Machine-learning estimates, not calculations

| Crystal | Theory | Remark | Ideal work of separation (W_sep) [J/m²] |
|---|---|---|---|
| Pd20Te7(11-20)/Nd2O3(0001) | ML-estimated r2SCAN+rVV10 | this method failed a lab check: work of separation | 1.06 |
| Te2SO7(010)/CdZnTe2(001) [zincblende (100)] | ML-estimated r2SCAN+rVV10 | - | 0.19 |
| ScAl3(110)/NiMnSb(110) | ML-estimated r2SCAN+rVV10 | - | 2.87 |
| TiGe2(111)/Li(100) | ML-estimated r2SCAN+rVV10 | - | 1.85 |
| B6O(01-12)/CaMoO4(001) | ML-estimated r2SCAN+rVV10 | - | 2.47 |
| YCu5(10-10)/Fe(100) | ML-estimated r2SCAN+rVV10 | - | 2.94 |
| Ni3B(001)/AgInS2(110) | ML-estimated r2SCAN+rVV10 | this method failed a lab check: work of separation | 2.11 |
| P63/mmc Ti2AlC(0001) on Pnma GdGaO3(110) | ML-estimated r2SCAN+rVV10 | this method failed a lab check: work of separation | 3.3 |
| AuZn(110)/SiTe2(0001) | ML-estimated r2SCAN+rVV10 | - | 0.89 |
| ScRh3(110)/CdTe(110) | ML-estimated r2SCAN+rVV10 | this method failed a lab check: work of separation | 2.09 |
| WB(001)/Cu(100) | ML-estimated r2SCAN+rVV10 | - | 3.95 |
| CaZrO3(001)/CuGaS2(101) | ML-estimated r2SCAN+rVV10 | - | 1.14 |